Learned estimates of DFT results for real and hypothetical materials (not calculations)

We ran an ML model of a dielectric-dependent hybrid+SOC on the β-Al1.25In0.25Ga0.5O3/β-Al0.5Ga1.5O3 interface on β-AlIn0.25Ga0.75O3(010) (remark: this method failed a lab check) and found that its ΔEv (first layer relative to the second layer) is -0.2 eV.
We ran an ML model of a dielectric-dependent hybrid+SOC on β-Ga2O3/β-In0.5Ga1.5O3 on β-Al0.75Ga1.25O3(−201) (remark: this method failed a lab check) and found that its ΔEv (first layer relative to the second layer) is -0.4 eV.
We ran an ML model of a dielectric-dependent hybrid+SOC on the β-Al0.75Ga1.25O3/β-Al1.25In0.25Ga0.5O3 interface on β-Al0.75In0.25GaO3(010) (remark: this method failed a lab check) and found that its ΔEv (first layer relative to the second layer) is 0.2 eV.
We ran an ML model of a dielectric-dependent hybrid+SOC on Sr0.5Pb0.5Hf0.25Ti0.75O3/LaScO3 on KTaO3(001) (remark: this method failed a lab check) and found that its ΔEv (first layer relative to the second layer) is 0.8 eV.
We ran an ML model of a dielectric-dependent hybrid+SOC on β-Al1.5In0.25Ga0.25O3/β-Al1.25In0.5Ga0.25O3 on β-Ga2O3(010) (remark: this method failed a lab check) and found that its ΔEv (first layer relative to the second layer) is 0.0 eV.
We ran an ML model of a dielectric-dependent hybrid+SOC on Ca0.5Pb0.5SnO3/Ba0.5Sr0.5Sn0.25Ti0.75O3 on BaTiO3(001) (remark: this method failed a lab check) and found that its ΔEv (first layer relative to the second layer) is 0.7 eV.
When the LaInO3/YScO3 interface on BaSn0.75Ge0.25O3(001) is calculated with an ML model of a dielectric-dependent hybrid+SOC (remark: this method failed a lab check), the ΔEv (first layer relative to the second layer) is 0.1 eV.
When the PbGeO3/LaLu0.5Ga0.5O3 interface on LSAT(001) is calculated with an ML model of a dielectric-dependent hybrid+SOC (remark: this method failed a lab check), the ΔEv (first layer relative to the second layer) is 0.5 eV.